monoclinic CaAs2Se4 (C2/c), (131) slab, from the bulk band edges / ML-r2SCAN / ionization potential (IP) 5.38 eV
monoclinic Mn2Pt4Cu3 (C2/m) / ML-PBEsol / predicted bandgap energy 0.00 eV